Surrogate-model predictions

surrogate r2SCAN+rVV10 run on Ta(110) on VTc(110) finished: separation work = 5.3 J/m²
surrogate r2SCAN+rVV10 run on NiAl(110) on a Ga₂O₃(11−20) (corundum structure) substrate (remark: this method failed a lab check: a work of adhesion's change between two substrates) finished: ideal work of separation (W_sep) = 1.6 J/m²